Values estimated by a neural network (not calculations):

formula & symmetry & system & method & remark & result \\
\hline
ZrY gate on Al₂O₃ & - & - & ML-r2SCAN & a learned potential made the glass; this method failed a lab check & Φ_m,eff 3.45 eV \\
amorphous Si42Al29Ta29 oxynitride with 39% N & - & - & an ML model of a learned potential & - & mass density ρ_m 4.62 g/cc \\
Zr & No. 194 & single chromium impurity atom & ML-r2SCAN & - & dissolution energy from the elemental solute 0.77 eV \\
glassy In₀.₇Zn₀.₃O₁.₃₅ & - & - & ML-r2SCAN+rVV10 & a learned potential made the glass & modulus of elasticity in tension 105 GPa \\
Na₂Nb₂CdO₈ & No. 160 & - & ML-r2SCAN & - & E_form -2.15 eV atom⁻¹ \\
glassy Ge₀.₂₄Sb₀.₂₅Se₀.₂₉S₀.₂₂ & - & - & ML-r2SCAN+rVV10 & a learned potential made the glass & per-atom formation energy -0.14 eV atom⁻¹ \\
CuFeGa₄O₈ & No. 2 & - & ML-r2SCAN+U and HSE06 & - & optical permittivity ε_opt 4.11 \\
Rh & No. 225 & single tantalum impurity atom & ML-r2SCAN & - & dissolution energy from the elemental solute -2.29 eV \\
GaAsP (P fraction 0.375)/In₀.₄₃₇₅Ga₀.₅₆₂₅As₀.₃₁₂₅P₀.₆₈₇₅ heterostructure, pseudomorphic on GaAs(001) & - & - & ML-HSE06 + SOC & this method failed a lab check & conduction band lineup (In₀.₄₃₇₅Ga₀.₅₆₂₅As₀.₃₁₂₅P₀.₆₈₇₅ measured from GaAs₀.₆₂₅P₀.₃₇₅) -0.18 eV \\
La₃Au₈Al₃(013) slab & No. 71 & - & ML-r2SCAN & - & surface energy 1.00 J m-2 \\
BaMg₃(112) slab & No. 139 & - & ML-r2SCAN & - & r²SCAN ΔE_ads(O) -2.48 eV \\
single-layer α-In₂Se₃ (tetrahedral In down) contacted by Pt₃Sn(111) & - & - & ML-r2SCAN+rVV10 with HSE06 band edges & this method failed a lab check & n-type SBH 0.74 eV \\
Zr₅NiSb₉ & No. 85 & - & ML-r2SCAN & - & estimated energy band gap 0.00 eV \\
Sc3CoZn2 & P4/mmm & - & ML-r2SCAN & - & ħω_p 3.97 eV \\
Mg₂P₂Se₆ & No. 148 & In_Se & ML-HSE06 & further charges may be stable & (0/+) charge transition level above the VBM 1.43 eV \\
Ni₂CoAs₃(20-21) slab & No. 194 & - & ML-r2SCAN & - & surface energy 1.09 J m-2 \\
In0.8125Al0.1875As0.75P0.25/Al0.3125Ga0.6875As0.75Sb0.25 on Zn0.4375Mg0.5625Se(001) & - & - & ML-HSE06 + SOC & this method failed a lab check & conduction band lineup (Al₀.₃₁₂₅Ga₀.₆₈₇₅As₀.₇₅Sb₀.₂₅ measured from In₀.₈₁₂₅Al₀.₁₈₇₅As₀.₇₅P₀.₂₅) 0.48 eV \\
F & R-3m & (01-15) surface & ML-r2SCAN+rVV10 & - & surface energy 0.39 J m-2 \\
Zn₂InGaO₅(11-20) slab & No. 194 & from the bulk band edges & ML-r2SCAN & - & valence band maximum below the vacuum level 6.27 eV \\
amorphous La46Bi40Mg14 oxide & - & - & ML-r2SCAN+rVV10 & a learned potential made the glass & per-atom formation energy -2.59 eV atom⁻¹ \\
glassy Zr₀.₈₁Lu₀.₁₉O₁.₉₀₅ & - & - & ML-r2SCAN+rVV10 & a learned potential made the glass & per-atom formation energy -3.71 eV atom⁻¹ \\
K₄Sc₃BO₈ & No. 166 & - & ML-HSE06 & - & estimated energy band gap 4.98 eV \\
Y₆Mg₂₃Ta₂Sb₂C₂ & No. 148 & - & ML-r2SCAN & - & orientation-averaged linear expansion coefficient α(300 K) 14.7 ppm/°C \\
CuPd(110)/PbF₂(111) stack & - & - & ML-r2SCAN+rVV10 with HSE06 band edges & - & n-type SBH 2.65 eV \\